Approximate values from a learned model for materials that may not exist (not calculations)

We ran ML-r²SCAN on Zr3Rh on amorphous SiO2 (remark: a learned potential made the glass; this method failed a lab check) and found that its gate electrode EWF is 3.61 eV. We ran ML-r²SCAN on largely disordered Al3Pt in contact with a-SiO2 (remark: a learned potential made the glass; this method failed a lab check) and found that its gate electrode EWF is 3.86 eV. When Tc3Be on amorphous HfO2 is calculated with ML-r²SCAN (remark: a learned potential made the glass; this method failed a lab check), the gate electrode EWF is 4.05 eV. We ran ML-r²SCAN on crystalline CuMo in contact with a-Al2O3 (remark: a learned potential made the glass; this method failed a lab check) and found that its gate electrode EWF is 4.19 eV. When Ta3Sn in contact with a-HfO2 is calculated with ML-r²SCAN (remark: a learned potential made the glass; this method failed a lab check), the gate electrode EWF is 4.02 eV. We ran ML-r²SCAN on Re3Ru in contact with a-HfO2 (remark: a learned potential made the glass; this method failed a lab check) and found that its gate electrode EWF is 4.18 eV. We ran ML-r²SCAN on largely disordered Ni3Nb on amorphous HfO2 with 2 O/nm² between them (remark: a learned potential made the glass; this method failed a lab check) and found that its gate electrode EWF is 4.28 eV. We ran ML-r²SCAN on CaBa in contact with a-HfSiO4 (remark: a learned potential made the glass; this method failed a lab check) and found that its gate electrode EWF is 3.62 eV. We ran ML-r²SCAN on Co3Mn on amorphous HfO2 (remark: a learned potential made the glass; this method failed a lab check) and found that its gate electrode EWF is 4.22 eV. We ran ML-r²SCAN on Nb3Y in contact with a-HfO2 (remark: a learned potential made the glass; this method failed a lab check) and found that its gate electrode EWF is 3.37 eV. We ran ML-r²SCAN on crystalline Zr3ScN4 in contact with a-HfO2, with 4.5 O/nm² at the interface (remark: a learned potential made the glass; this method failed a lab check) and found that its gate electrode EWF is 4.18 eV. We ran ML-r²SCAN on Pd3Ta in contact with a-HfO2, with 7 O/nm² at the interface (remark: a learned potential made the glass; this method failed a lab check) and found that its gate electrode EWF is 5.21 eV.